Within ML-HSE06+SOC, a Si1−xGex (x = 0.875)/Si1−xGex (x = 0.8125) heterostructure grown on GaAs(110) (remark: this method failed a lab check) is found to have a barrier height for holes going from Si0.125Ge0.875 to Si0.1875Ge0.8125 of 0.04 eV.
Within ML-HSE06+SOC, Zn0.75Mg0.25Se0.25Te0.75/InP0.5625Sb0.4375 on AlP0.1875Sb0.8125(001) (remark: this method failed a lab check) is found to have a barrier height for holes going from Zn0.75Mg0.25Se0.25Te0.75 to InP0.5625Sb0.4375 of -0.65 eV.